# Values estimated by a neural network for materials that may not exist (not first-principles results)

According to ML-DFT (r2SCAN), a (10-11)-oriented surface of YMgPd<sub>4</sub>Ga<sub>2</sub> [R-3m, #166] has an adsorption energy E<sub>ads</sub> of O at the r2SCAN level of -1.41 eV. According to ML-r2SCAN with HSE06's shift, Si<sub>0.72</sub>Sr<sub>0.28</sub>O<sub>1.474</sub>N<sub>0.164</sub> glass (remark: a learned potential made the glass; this method failed a lab check) has a predicted E<sub>g</sub> (Tauc) of 5.82 eV. At the ML-DD-RSH-CAM level, H at an interstitial site in Sr<sub>3</sub>ZrGe<sub>2</sub>O<sub>9</sub> [P-3m1, #164] (remark: further charges may be stable) shows a (0/−1) defect level above the top of the valence band of 5.42 eV. At the ML-DFT (r2SCAN) level, PNi4Sn2 [I4/mcm] shows a free-carrier plasma frequency of 3.90 eV. At the ML-DFT (r2SCAN) level, Ca<sub>8</sub>Mg<sub>3</sub>ZnIr<sub>4</sub> [P2/m, #10] shows a free-carrier plasma frequency of 2.78 eV. According to ML-r2SCAN+D3, Ga<sub>13</sub>Ge<sub>63</sub>S<sub>24</sub> glass (remark: a learned potential made the glass) has a per-atom formation energy of -0.20 eV atom⁻¹. At the ML-hybrid DFT (HSE06) level, MnPdTe4 [C2/m] shows a predicted VBM–CBM gap of 0.00 eV. At the ML-hybrid DFT (HSE06) level, La2Rh3AgSn4 [P-4m2] shows a predicted VBM–CBM gap of 0.00 eV.